Machine-learning estimates, not calculations

tetragonal ZrO2, As in interstitial configuration, q = -1; ML-r2SCAN; long-range migration barrier: 0.89 eV